Estimates for ideal, clean interfaces

orthorhombic Y3Ge5(010)/tetragonal Nb3B2(111) stack
functional: ML-predicted r2SCAN+rVV10
W_sep: 3.06 J/m^2

cubic Cu3Au(110)/tetragonal CdZnTe2(100) [zincblende (110)] stack
functional: ML-predicted r2SCAN+rVV10
remark: this method failed a lab check: work of separation
W_sep: 1.34 J/m^2

P63/mmc Hf(10-10) on I4/mmm TiGa3(001)
functional: ML-predicted r2SCAN+rVV10
W_sep: 3.7 J/m^2

hexagonal Zr5Al3C(10-10)/tetragonal AlInAs2(112) [zincblende (110)] stack
functional: ML-predicted r2SCAN+rVV10
remark: this method failed a lab check: work of separation
W_sep: 2.08 J/m^2

Sr(111) on B-ended MgB2(0001) (aluminium diboride structure)
functional: ML-predicted r2SCAN+rVV10
remark: this method has passed no lab check, and failed one on pairs that react
W_sep: 3.09 J/m^2

Tl(0001) on YOF(0001) (rhombohedral oxyfluoride structure)
functional: ML-predicted r2SCAN+rVV10
remark: this method failed a lab check: a work of adhesion's change between two substrates
W_sep: 0.37 J/m^2

rhombohedral KTbS2(0001)/orthorhombic LaAsTe(100) stack
functional: ML-predicted r2SCAN+rVV10
W_sep: 1.07 J/m^2

hexagonal YCu5(10-10)/trigonal SiO2(10-10) stack
functional: ML-predicted r2SCAN+rVV10
remark: this method failed a lab check: work of separation
W_sep: 3.34 J/m^2